Estimates for ideal, clean interfaces

Crystal & Theory & Work of separation [J/m²] \\
\hline
orthorhombic Co2Si(101) covered by orthorhombic ZrGe2(021) & ML-r2SCAN+rVV10 & 3.4 \\